ML estimates for materials that may not exist.

Au12Cu3Zn4LaCa10 [P1, #1] / ML-r2SCAN / R(633 nm) 64.7 %
Ag8Sc2As [P1, #1] / ML-r2SCAN / average interband contribution to Im(ε) in the 800–2500 nm range 39.9